Estimated by a model fitted to DFT

compound & functional & remark & work of separation W_sep [J/m²] \\
\hline
Pm-3m ScPt3(110) on Cmcm ScSi(010) & surrogate r2SCAN+rVV10 & - & 4.85 \\
LaMg2 (100)/AgGaSe2 (101) interface & surrogate r2SCAN+rVV10 & this method failed a lab check: work of separation & 2.21 \\
AuSn4 (010)/Na2PtO2 (010) interface & surrogate r2SCAN+rVV10 & this method failed a lab check: work of separation & 0.82 \\
Y2C (0001)/CaGeN2 (101) interface & surrogate r2SCAN+rVV10 & this method failed a lab check: work of separation & 2.11 \\
SrNb4O6 (001)/Co2B (110) interface & surrogate r2SCAN+rVV10 & - & 1.91 \\
SrSn (001)/ScTaO4 (010) interface & surrogate r2SCAN+rVV10 & this method failed a lab check: work of separation & 0.66 \\
Ba (110)/HfN (110) interface & surrogate r2SCAN+rVV10 & this method has passed no lab check, and failed one on pairs that react & 2.14 \\
CuScO2 (11-20)/cubic ZnS (110) interface & surrogate r2SCAN+rVV10 & - & 0.9 \\
ZrNi3 (10-11)/Ho (0001) interface & surrogate r2SCAN+rVV10 & - & 4.05 \\
Mg(0001) on MgSiN2(100) (β-NaFeO2 structure) & surrogate r2SCAN+rVV10 & this method failed its lab check & 1.48 \\
Hf (0001)/Co2FeAl (100) interface & surrogate r2SCAN+rVV10 & - & 5.47 \\
LaCu2 (10-10)/PrH2 (110) interface & surrogate r2SCAN+rVV10 & - & 1.79 \\
Ce (001)/Mo2C (111) interface & surrogate r2SCAN+rVV10 & this method has passed no lab check, and failed one on pairs that react & 3.72 \\
Fm-3m CaF2(110) on Pnma CaTiO3(100) & surrogate r2SCAN+rVV10 & - & 0.98 \\
Pm-3m TiRu(100) on Fm-3m K2Te(111) & surrogate r2SCAN+rVV10 & this method failed a lab check: work of separation & 1.03 \\
Ga (010)/Mg-ended KMgF3 (001) interface & surrogate r2SCAN+rVV10 & this method failed a lab check: a work of adhesion's change between two substrates & 0.3 \\
HfSi2 (001)/CoGe (100) interface & surrogate r2SCAN+rVV10 & - & 3.04 \\
ZrW2 (100)/Fe3O4 (100) interface & surrogate r2SCAN+rVV10 & - & 3.24 \\
RuAl2 (111)/Mg2Ge (110) interface & surrogate r2SCAN+rVV10 & - & 1.65 \\
HoTl (110)/Mg2Sn (111) interface & surrogate r2SCAN+rVV10 & this method failed a lab check: work of separation & 1.21 \\
Hf2Te (100)/HoS (100) interface & surrogate r2SCAN+rVV10 & - & 1.18 \\
Ga (010)/MgB2 (10−11) interface & surrogate r2SCAN+rVV10 & this method has passed no lab check, and failed one on pairs that react & 2.04 \\
Ta (110)/MoB (001) interface & surrogate r2SCAN+rVV10 & - & 5.49 \\
PtAl (100)/YB12 (100) interface & surrogate r2SCAN+rVV10 & - & 2.46 \\